Compound & Space group & Case & Method & Remark & (+1/0) charge transition level above the VBM [eV] \\
\hline
RaAu2SiS4 & I222 & silicon interstitial & ML-HSE & further charges may be stable & 0.95 \\
Mg2YNbN4 & Pmn21 & Sm on Mg's site & ML-HSE & further charges may be stable; 4f levels left out & 3.33 \\
BeInAlSiP4 & I-4 & indium monovacancy & ML-HSE & further charges may be stable & 0.87 \\
SrSe & Fm-3m & N on Se's site & ML-r²SCAN+rVV10 with HSE06 band edges & further charges may be stable & 0.60 \\
ordered CdGaGe2Sb1.5As2.5 & P2_1/c & tungsten-on-germanium substitution & ML-r²SCAN with HSE06 band edges & further charges may be stable & 0.15 \\
ZnMo2O7 & P2_1 & cobalt-on-molybdenum substitution & ML-DD-RSH-CAM & further charges may be stable & 2.13 \\
ZrS3 (zirconium trisulphide) & Cmcm & tantalum-on-zirconium substitution & ML-r²SCAN+rVV10 with HSE06 band edges & further charges may be stable & 1.50 \\
MgGeP2 & I-42d & Pt on P's site & ML-r²SCAN with HSE06 band edges & further charges may be stable & 0.61 \\
ScBO3 (scandium orthoborate) & R-3c & indium-on-scandium substitution & ML-HSE & further charges may be stable & 0.50 \\
BaCa2Si3O9 & P-1 & samarium-on-calcium substitution & ML-HSE & further charges may be stable; 4f levels left out & 5.82 \\
BaTe & Fm-3m & Y on Ba's site & ML-HSE & further charges may be stable & 2.32 \\
SnSeS & P3m1 & hydrogen interstitial defect & ML-HSE & further charges may be stable & 1.62 \\
MgTi2O2(PO4)2 & P2_1/c & chlorine-on-oxygen substitution & ML-r²SCAN with HSE06 band edges & further charges may be stable & 3.72 \\
BaZrS3 (barium zirconium trisulfide) & Pnma & bromine-on-sulfur substitution & ML-HSE & further charges may be stable & 1.79 \\
Cs6WAs4 & P-43m & sulfur-on-arsenic substitution & ML-r²SCAN+rVV10 with HSE06 band edges & further charges may be stable & 0.96 \\
SrAlF5 & C2/c & Si on Al's site & ML-r²SCAN with HSE06 band edges & further charges may be stable & 7.56 \\
perovskite dysprosium orthogallate & - & gallium interstitial & ML-HSE & further charges may be stable; 4f levels left out & 5.54 \\
ordered Ge0.5Si0.5S2 & I-4 & fluorine-on-sulfur substitution & ML-HSE & further charges may be stable & 1.84 \\
Sr3W2O9 & C2/c & Cl on O's site & ML-HSE & further charges may be stable & 3.59 \\
CaCu2S2 & P-3m1 & hydrogen interstitial defect & ML-r²SCAN with HSE06 band edges & further charges may be stable & 0.93 \\
Ag3TaS4 & P-43m & antimony-on-tantalum substitution & ML-r²SCAN+rVV10 with HSE06 band edges & further charges may be stable & 0.01 \\
In2AlAs3 & I-4m2 & palladium-on-indium substitution & ML-DD-RSH-CAM & further charges may be stable & 0.11 \\
Ca3AlN3 & P2_1/c & cobalt-on-calcium substitution & ML-HSE & further charges may be stable & 0.88 \\
LiAuF4 & C2/c & O on F's site & ML-r²SCAN with HSE06 band edges & further charges may be stable & 0.83 \\